Machine-learning estimates, not calculations

| crystal | theory | remark | work of separation [J/m²] |
|---|---|---|---|
| P6/mmm BaAg5(0001) on P63/mmc AlTi4N3(0001) | ML-r²SCAN+rVV10 | - | 3.12 |
| LaRu2(111) [Fd-3m]/GdAlO3(110) [Pnma] stack | ML-r²SCAN+rVV10 | this method failed a lab check: work of separation | 2.15 |
| Hf(0001) on YPO4(100) (zircon structure) | ML-r²SCAN+rVV10 | this method failed a lab check: a work of adhesion's change between two substrates | 1.48 |
| Cu2GeTe3(010) [Imm2]/BaSnO3(100) [Pm-3m] stack | ML-r²SCAN+rVV10 | this method failed a lab check: work of separation | 0.59 |
| TiAl3(101) [I4/mmm]/NaCl(100) [Fm-3m] stack | ML-r²SCAN+rVV10 | this method failed a lab check: work of separation | 0.29 |
| Ta3Al2C(100) [P4_132]/Th(110) [Fm-3m] stack | ML-r²SCAN+rVV10 | - | 3.33 |
| TiGe2(111) [Fddd]/ScAlN2(010) [Pmc2_1] [wurtzite (10-10)] stack | ML-r²SCAN+rVV10 | this method failed a lab check: work of separation | 1.88 |
| C2/m In2Si2O7(110) on P63/mmc BN(0001) | ML-r²SCAN+rVV10 | - | 0.37 |
| CuAl(11-2) [C2/m]/CuInSe2(101) [I-42d] stack | ML-r²SCAN+rVV10 | this method failed a lab check: work of separation | 1.28 |
| ErAs(100) [Fm-3m]/TiB(001) [Pnma] stack | ML-r²SCAN+rVV10 | - | 2.12 |
| rutile-type RuO2(110)–CoAl(110) interface | ML-r²SCAN+rVV10 | this method has passed no lab check, and failed one on pairs that react | 3.07 |
| P63/mmc Pt2B(10-10) on Pm-3m ThRh3(110) | ML-r²SCAN+rVV10 | - | 4.16 |
| ScGe(111) [Cmcm]/Ag2ZnSnS4(103) [I-42m] stack | ML-r²SCAN+rVV10 | this method failed a lab check: work of separation | 1.58 |
| FeRh(100) [Pm-3m]/SnF3(100) [Fm-3m] stack | ML-r²SCAN+rVV10 | this method failed a lab check: work of separation | 1.96 |
| Sc(0001) on Ta-ended TaN(0001) (tungsten carbide structure) | ML-r²SCAN+rVV10 | this method has passed no lab check, and failed one on pairs that react | 4.17 |
| Cmc21 Al4CO4(010) on P42/mnm CoF2(101) | ML-r²SCAN+rVV10 | - | 1.98 |
| SrMg2N2(0001) [P-3m1]/BaCO3(001) [Pnma] stack | ML-r²SCAN+rVV10 | - | 0.71 |
| Ir3Si4(100) [Pnma]/MoB2(10-11) [R-3m] stack | ML-r²SCAN+rVV10 | - | 3.94 |
| W(111) [Pm-3n]/PtSe2(0001) [P-3m1] stack | ML-r²SCAN+rVV10 | - | 2.75 |
| CaGeN2(001) [I-42d]/SrMnO3(100) [Pm-3m] stack | ML-r²SCAN+rVV10 | - | 3.22 |
| Ag3Sn(100) [Pmmn]/FeNi(100) [P4/mmm] stack | ML-r²SCAN+rVV10 | - | 2.86 |
| CaF2(110) [Fm-3m]/GdAlO3(100) [Pnma] stack | ML-r²SCAN+rVV10 | - | 1.67 |
| ZnGa2Se4(001) [I-4]/CaS(100) [Fm-3m] stack | ML-r²SCAN+rVV10 | - | 0.84 |
| I4/mmm TiH2(101) on Pnma NiSi(001) | ML-r²SCAN+rVV10 | - | 2.67 |